{"compound": "Ti₅Al₅Ir₂Pt₂", "space_group": "Fmmm", "method": "ML-r2SCAN", "predicted band gap [eV]": 0.00}